Q: What does ML-r²SCAN give for Nd2Cu2O2TeSe (space group No. 99)?
A: The e⁻ polaron binding energy is 39 meV.

Task: estimate the ML-r²SCAN result for MgLaGa3OS6 (space group No. 4).
Answer: e⁻ polaron binding energy 52 meV

Q: What does ML-r²SCAN give for Sr2Y2O5 (space group No. 12)?
A: The e⁻ polaron binding energy is 165 meV.

Q: What does ML-r²SCAN give for Mg3WO6 (space group No. 205)?
A: The e⁻ polaron binding energy is 358 meV.

Q: What does ML-r²SCAN give for Ru3Al2Si3 (space group Pnnm)?
A: The e⁻ polaron binding energy is 27 meV.

Task: estimate the ML-r²SCAN+rVV10 and r²SCAN result for BaLi2SiSe3S (space group P2).
Answer: e⁻ polaron binding energy 50 meV

Q: What does ML-r²SCAN give for GaScGe2O7 (space group No. 5)?
A: The e⁻ polaron binding energy is 128 meV.

Task: estimate the ML-r²SCAN+rVV10 and r²SCAN result for Ca2SrAsP (space group No. 36).
Answer: e⁻ polaron binding energy 33 meV

Task: estimate the ML-r²SCAN+rVV10 and r²SCAN result for C10H18N2O6 (space group No. 4).
Answer: e⁻ polaron binding energy 246 meV

Task: estimate the ML-r²SCAN result for CaFe4O7 (space group Pmn21).
Answer: e⁻ polaron binding energy 216 meV

Task: estimate the ML-r²SCAN result for Sb4ZnO9 (space group No. 13).
Answer: e⁻ polaron binding energy 140 meV

Task: estimate the ML-r²SCAN result for Ba5Pa4Zn3S3O15 (space group No. 36).
Answer: e⁻ polaron binding energy 278 meV

Task: estimate the ML-r²SCAN result for PrPdSbO6 (space group Imm2).
Answer: e⁻ polaron binding energy 99 meV

Q: What does ML-r²SCAN give for Dy2GeO4(CN2) (space group No. 2)?
A: The e⁻ polaron binding energy is 149 meV.

Q: What does ML-r²SCAN+rVV10 and r²SCAN give for Ba2SSe (space group P4/nmm)?
A: The e⁻ polaron binding energy is 59 meV.

Task: estimate the ML-r²SCAN result for Na3Ba2TaN4 (space group Imm2).
Answer: e⁻ polaron binding energy 89 meV

Q: What does ML-r²SCAN give for Na5Sb2P3O13 (space group No. 113)?
A: The e⁻ polaron binding energy is 289 meV.

Task: estimate the ML-r²SCAN result for sodium peroxide (space group No. 194).
Answer: e⁻ polaron binding energy 166 meV

Task: estimate the ML-r²SCAN result for Li2MnGeO4 (space group No. 31).
Answer: e⁻ polaron binding energy 118 meV

Q: What does ML-r²SCAN give for CuGe(BO3)2 (space group No. 2)?
A: The e⁻ polaron binding energy is 250 meV.

Q: What does ML-r²SCAN+rVV10 and r²SCAN give for SmAg3Te3 (space group R-3)?
A: The e⁻ polaron binding energy is 12 meV.

Q: What does ML-r²SCAN give for lanthanum(III) telluride (space group No. 62)?
A: The e⁻ polaron binding energy is 16 meV.

Task: estimate the ML-r²SCAN result for Cs2ZnPb (space group No. 63).
Answer: e⁻ polaron binding energy 5 meV

Q: What does ML-r²SCAN give for BaSnGeO5 (space group C2/c)?
A: The e⁻ polaron binding energy is 104 meV.